Predictions of a model fitted to DFT for real and hypothetical materials (not first-principles results):

With ML-r2SCAN, we obtain for Nb₄ZnGe₇ [I4̄m2] a R(633 nm) of 53.0 %. With ML-r2SCAN, we obtain for NbCuCr [F4̄3m] a R(633 nm) of 59.8 %. Calculations on In₁₄CoIr [I4/mmm] with ML-r2SCAN yield a R(633 nm) of 73.4 %. With ML-r2SCAN, we obtain for Hf₂AlCuSn₂ [P3m1] a R(633 nm) of 52.0 %. With ML-r2SCAN, we obtain for Ag₂Zn₃Ga₈ [Cmmm] a R(633 nm) of 81.5 %. With ML-r2SCAN, we obtain for SrNi5PdRh6 [P2] a R(633 nm) of 68.0 %. With ML-r2SCAN, we obtain for Mg₂GaSc [Cmcm] a R(633 nm) of 62.3 %. With ML-r2SCAN, we obtain for Sr₄La₂Ti₂Al₆CrIr₉ [I4/mmm] a R(633 nm) of 49.7 %. Calculations on BaMg6TaGa2N3 [R3m] with ML-r2SCAN yield a R(633 nm) of 49.6 %. Calculations on BeZnSb [F4̄3m] with ML-r2SCAN yield a R(633 nm) of 38.9 %. With ML-r2SCAN, we obtain for As₃GeS₂ [Immm] a R(633 nm) of 58.6 %. Calculations on Sr₂Pt₃BaGa₄ [P6₃/mmc] with ML-r2SCAN yield a R(633 nm) of 60.7 %. With ML-r2SCAN, we obtain for Co₂PtSi₂ [P4/mbm] a R(633 nm) of 45.4 %. Calculations on ScCu₂Zn₉ [I4₁/amd] with ML-r2SCAN yield a R(633 nm) of 61.7 %. With ML-r2SCAN, we obtain for Sc₂Pd₄AsSi [Amm2] a R(633 nm) of 49.6 %. With ML-r2SCAN, we obtain for SrMgCuZn₂ [Imm2] a R(633 nm) of 80.7 %.